Approximate values: calculated results with some random noise added.

Q: What is the approximate r2SCAN shift of the band offsets (Si0.5Ge0.5 less Si) for Si0.5Ge0.5 on (110) Si with C substitution for either Ge or Si at the interface (1.19×10¹⁴ per cm²) (remark: the alloy is an ordered stand-in)? A: about 0.0 eV.
Estimated shift of the band offsets (AlAs less GaAs) for Sb in place of As at the interface of AlAs on GaAs(001) (1.56×10¹⁴ per cm²) (approximate HSE06): about 0.00 eV.
The shift of the band offsets (In0.5Ga0.5As less InP) for the Bi-for-As or Bi-for-P substitution at the heterointerface of In0.5Ga0.5As on (001)-oriented InP (1.43×10¹⁴ per cm²), according to approximate r2SCAN, is 0.0 eV.
Property: shift of the band offsets (In0.25Ga0.75As less GaAs); system: the Al-for-Ga or Al-for-In substitution at the heterointerface of In0.25Ga0.75As on (001)-oriented GaAs (1.56×10¹⁴ per cm²); approximate r2SCAN value: about 0.01 eV.
According to approximate HSE06, the shift of the band offsets (Si0.5Ge0.5 less Si) for Si0.5Ge0.5 on (110) Si with Sn substitution for either Ge or Si at the interface (1.19×10¹⁴ per cm²) (remark: the alloy is an ordered stand-in) equals 0.00 eV.
In the approximate r2SCAN description of sulfur occupying the germanium site at the interface of GaAs grown on (001)-oriented germanium (0.78×10¹⁴ per cm²), the shift of the band offsets (GaAs less Ge) is 0.20 eV.
When Pb substituting for Ge or Si at the interface between Si0.5Ge0.5 and the Ge(001) substrate (1.55×10¹⁴ per cm²) (remark: the alloy is an ordered stand-in) is treated with approximate HSE06, the shift of the band offsets (Si0.5Ge0.5 less Ge) is -0.03 eV.
The shift of the band offsets (In0.25Ga0.75N less GaN) for As in place of N at the interface of In0.25Ga0.75N on GaN(0001) (2.85×10¹⁴ per cm²), according to approximate HSE06, is -0.15 eV.
With the approximate r2SCAN functional, the shift of the band offsets (GaP less Si) for C in place of Si at the interface of GaP on Si(001) (1.69×10¹⁴ per cm²) works out to about 0.01 eV.
The approximate r2SCAN shift of the band offsets (GaAs less Ge) for sulfur occupying the germanium site at the interface of GaAs grown on (110)-oriented germanium (1.46×10¹⁴ per cm²) (remark: another sort of site lies lower) is about 0.4 eV.
Turning to Si0.5Ge0.5 on (001) Si with C substitution for either Ge or Si at the interface (1.69×10¹⁴ per cm²) (remark: the alloy is an ordered stand-in), the approximate r2SCAN shift of the band offsets (Si0.5Ge0.5 less Si) amounts to about 0.01 eV.
Approximate HSE06 shift of the band offsets (In0.25Ga0.75As less GaAs) for Al in place of Ga or In at the interface of In0.25Ga0.75As on GaAs(001) (1.56×10¹⁴ per cm²): about 0.02 eV.
For interstitial H at the AlN/GaN(0001) interface (2.85×10¹⁴ per cm²), the shift of the band offsets (AlN less GaN) expected from approximate r2SCAN is about -0.2 eV.
The approximate r2SCAN prediction for the shift of the band offsets (In0.5Al0.5As less InP) of the B-for-Al or B-for-In substitution at the heterointerface of In0.5Al0.5As on (001)-oriented InP (0.72×10¹⁴ per cm²) is about 0.00 eV.
Evaluating the shift of the band offsets (Ge less Si0.25Ge0.75) for Sn in place of Ge or Si at the interface of Ge on Si0.25Ge0.75(001) (1.59×10¹⁴ per cm²) (remark: the alloy is an ordered stand-in) with approximate r2SCAN gives 0.04 eV.
Based on approximate r2SCAN, the shift of the band offsets (In0.5Ga0.5As less InP) for Fe in place of Ga or In at the interface of In0.5Ga0.5As on InP(001) (1.43×10¹⁴ per cm²) is estimated at about 0.0 eV.
When Sb replacing As at the interface between AlAs and the GaAs(001) substrate (0.78×10¹⁴ per cm²) is treated with approximate r2SCAN, the shift of the band offsets (AlAs less GaAs) is -0.01 eV.
